{"compound": "Bi3C6FeO12Tl", "space_group": "No. 64", "method": "ML-r2SCAN+U", "bulk modulus [GPa]": 30}
{"compound": "Mo2O7Sr", "space_group": "No. 36", "method": "ML-r2SCAN", "bulk modulus [GPa]": 58}
{"compound": "Hf5Ti15Sn8C12", "space_group": "P-3m1", "method": "ML-r2SCAN", "bulk modulus [GPa]": 151}
{"compound": "MgO3Zr", "space_group": "No. 148", "method": "ML-r2SCAN+rVV10", "bulk modulus [GPa]": 149}
{"compound": "BaGe3Mg2O9", "space_group": "No. 2", "method": "ML-r2SCAN", "bulk modulus [GPa]": 84}
{"compound": "F7IrY", "space_group": "No. 14", "method": "ML-r2SCAN", "bulk modulus [GPa]": 53}
{"compound": "Ag4Ca8Zn", "space_group": "No. 87", "method": "ML-r2SCAN", "bulk modulus [GPa]": 29}
{"compound": "AgFeRh4SiSr3", "space_group": "No. 11", "method": "ML-r2SCAN", "bulk modulus [GPa]": 82}
{"compound": "C15H23SnO5", "space_group": "No. 1", "method": "ML-r2SCAN+rVV10", "bulk modulus [GPa]": 10}
{"compound": "CaFNiSn2", "space_group": "No. 129", "method": "ML-r2SCAN", "bulk modulus [GPa]": 71}
{"compound": "Ba2SiTe5", "space_group": "No. 8", "method": "ML-r2SCAN+rVV10", "bulk modulus [GPa]": 22}
{"compound": "AuBaIn2Pd8Pt4Zr2", "space_group": "No. 65", "method": "ML-r2SCAN", "bulk modulus [GPa]": 142}
{"compound": "BeFeMn2", "space_group": "No. 44", "method": "ML-r2SCAN", "bulk modulus [GPa]": 103}
{"compound": "CdGd2O5", "space_group": "No. 141", "method": "ML-r2SCAN+U", "bulk modulus [GPa]": 121}
{"compound": "C19H16Ga2O4", "space_group": "No. 1", "method": "ML-r2SCAN+rVV10", "bulk modulus [GPa]": 11}
{"compound": "F3LiPb", "space_group": "No. 161", "method": "ML-r2SCAN", "bulk modulus [GPa]": 45}